Neither calculated nor measured, every value below is a machine-learned model's estimate of what the named method would find. Some random noise has been added.

The ML-r2SCAN meta-GGA functional places the segregation energy per atom (most stable interface position minus a position inside the semiconductor) for the Mo₃Ga/Si(111) interface with the Sn-on-Si substitution (remark: an idealized interface) at 0.1 eV.
As for the complex formed by substitutional Ba and Ta in an interstitial position in α-Ge, the binding energy Eb (neutral defects, positive = bound) with ML-HSE06 hybrid DFT comes out at about 2.13 eV.
System: a Ba-for-In substitution complexed with an interstitial Co atom (Ba_In–Co_i) in ZB InP; functional: ML-HSE06 hybrid DFT; pairing energy (> 0 is attractive) for neutral pair from neutral constituents: about 1.7 eV.
For a single S4V defect in diamond cubic Si (Fd-3m) after capturing an extra Ta atom between lattice sites (remark: all defects neutral), we find the ML-HSE06 hybrid DFT incremental interstitial binding energy to be about 1.35 eV.
The ML-HSE06 hybrid DFT result for the attachment energy (one extra neutral interstitial joining a neutral cluster, positive if bound) of the complex formed when one Zr atom in an interstitial position joins a complex of one vacancy and four Se on adjoining lattice sites in elemental silicon-I is 1.10 eV.
Density functional theory with ML-HSE06 hybrid DFT puts the total binding energy (energy released on assembling the neutral cluster from isolated neutral defects) for a vacancy decorated with three Zn and one Sb on adjacent substitutional sites in diamond cubic Si at 7.1 eV.
